Estimates, from a fitted model

# ML-estimated Debye temperature [K]; ML-estimated polycrystalline bulk modulus [GPa]
BaZnGe₇ = 269 55
Ti5In2Al = 355 110
Pr₄PtAg = 164 52
TaPdAl₅ = 408 120
FeN₂ = 758 230
Mg₃Ag₂ = 285 59
TmIn₄Ge = 183 58
YbSbPd2 (Fm-3m) = 181 120
Mn₃Cu₀.₀₆Ge₀.₉₄N₀.₈₆ = 422 130
TiB₂Pt₂C = 368 250
ZrAuCo₄ = 358 190
Zn0.99Co0.01Se = 275 64
Na₂BPd₃ = 235 90
Cr6Ga2PtO8 = 447 160
Ta₂V₂.₀₃Si₁.₉₇ = 446 210
Ta₂Pd₃S₈ = 213 28
TiPd₁.₉₄Pt₀.₀₆Sn = 220 150
Nb0.96Hf0.04 (Im-3m) = 266 170
LiZn₀.₂Ga₀.₈ = 381 46
Mg₃Sb₁.₉₈Te₀.₀₂ = 227 39
CaISi₃ = 291 40
SePtAs = 263 130
Ce2B3Ge5 = 335 100
Fe(BiSe₂)₂ = 161 35